Machine-learning estimates, not calculations

With ML-r²SCAN+rVV10, we obtain for Pm-3n V3Si(110) on Fm-3m NdTe(100) an interface separation energy of 2.4 J/m2.
Calculations on a film of cubic Pt(110) on cubic TbNiSb(110) with ML-r²SCAN+rVV10 (remark: this method failed a lab check: work of separation) yield an interface separation energy of 3.74 J/m2.
With ML-r²SCAN+rVV10, we obtain for a film of tetragonal ZnIn2Se4(001) on hexagonal MoS2(0001) an interface separation energy of 0.27 J/m2.
With ML-r²SCAN+rVV10, we obtain for a film of hexagonal Pt2B(0001) on cubic BaMoO3(100) an interface separation energy of 1.9 J/m2.
Calculations on Pm-3m PrCd(110) on P21/c NdPO4(010) with ML-r²SCAN+rVV10 (remark: this method failed a lab check: work of separation) yield an interface separation energy of 1.09 J/m2.
Calculations on a film of cubic Y2C3(100) on orthorhombic HfGe2(010) with ML-r²SCAN+rVV10 yield an interface separation energy of 2.28 J/m2.
With ML-r²SCAN+rVV10, we obtain for a film of monoclinic Pt3Si(11-1) on TiO2(101) (P42/mnm) (remark: this method failed a lab check: work of separation) an interface separation energy of 1.69 J/m2.
With ML-r²SCAN+rVV10, we obtain for a film of tetragonal TiAl(110) on orthorhombic In4Se3(100) (remark: this method failed a lab check: work of separation) an interface separation energy of 1.75 J/m2.
Calculations on R-3m Ti8C5(0001) on Pnma LaGaO3(110) with ML-r²SCAN+rVV10 (remark: this method failed a lab check: work of separation) yield an interface separation energy of 3.03 J/m2.
Calculations on P6/mmm NbAu2(10-10) on Fd-3m LaMg2(111) with ML-r²SCAN+rVV10 yield an interface separation energy of 2.9 J/m2.
Calculations on a film of monoclinic NbAs2(001) on orthorhombic FeSe2(010) with ML-r²SCAN+rVV10 (remark: this method failed a lab check: work of separation) yield an interface separation energy of 2.17 J/m2.
Calculations on the Tl(0001)/antifluorite-type Li2O(111) interface with ML-r²SCAN+rVV10 (remark: this method failed a lab check: a work of adhesion's change between two substrates) yield a work of interfacial separation per unit area of 0.39 J/m2.
Calculations on a film of orthorhombic TiSi(110) on tetragonal CaWO4(001) with ML-r²SCAN+rVV10 (remark: this method failed a lab check: work of separation) yield an interface separation energy of 0.82 J/m2.
With ML-r²SCAN+rVV10, we obtain for a film of orthorhombic PtGe(011) on orthorhombic YGe(111) an interface separation energy of 1.86 J/m2.
With ML-r²SCAN+rVV10, we obtain for a film of tetragonal Ti4O5(101) on orthorhombic BaCu4S3(010) (remark: this method failed a lab check: work of separation) an interface separation energy of 1.72 J/m2.
With ML-r²SCAN+rVV10, we obtain for P63/mmc Ta2GaC(0001) on Fd-3m MgCu2(110) an interface separation energy of 3.93 J/m2.
Calculations on F-43m CdSe(110) on P42/nmc ZrO2(100) with ML-r²SCAN+rVV10 yield an interface separation energy of 0.71 J/m2.
Calculations on the CoAl(110)/delafossite-type PtCoO2(01−12) interface with ML-r²SCAN+rVV10 (remark: this method has passed no lab check, and failed one on pairs that react) yield a work of interfacial separation per unit area of 2.89 J/m2.
Calculations on a film of hexagonal C(0001) on orthorhombic Ti3B4(001) with ML-r²SCAN+rVV10 yield an interface separation energy of 1.81 J/m2.
With ML-r²SCAN+rVV10, we obtain for a film of cubic PdCu3(111) on hexagonal AlN(10-10) (remark: this method failed a lab check: work of separation) an interface separation energy of 2.17 J/m2.
Calculations on a film of cubic Al(100) on hexagonal Hf2S(0001) with ML-r²SCAN+rVV10 yield an interface separation energy of 3.61 J/m2.
With ML-r²SCAN+rVV10, we obtain for a film of tetragonal Ba2Nb5O9(001) on trigonal Sc2C(0001) an interface separation energy of 2.34 J/m2.
With ML-r²SCAN+rVV10, we obtain for a film of cubic Mo(100) on cubic InP(110) (remark: this method failed a lab check: work of separation) an interface separation energy of 3.31 J/m2.
Calculations on P63/mmc C(0001) on I41/amd Mo2N(001) with ML-r²SCAN+rVV10 yield an interface separation energy of 0.78 J/m2.